Estimated by a model fitted to DFT

At the ML-r²SCAN+rVV10 level, V₅Si₃ (101)/InI (001) (remark: this method failed a lab check: work of separation) shows a W_sep of 1.39 J/m^2.
At the ML-r²SCAN+rVV10 level, I-42d CuGaTe2(110) on P42/mnm NiF2(101) shows a W_sep of 0.36 J/m^2.
At the ML-r²SCAN+rVV10 level, Pb (111) in contact with VB (101) (remark: this method has passed no lab check, and failed one on pairs that react) shows a W_sep of 1.87 J/m^2.
According to ML-r²SCAN+rVV10, KLaTe₂ (011̄2)/InP (111)A has a W_sep of 0.83 J/m^2.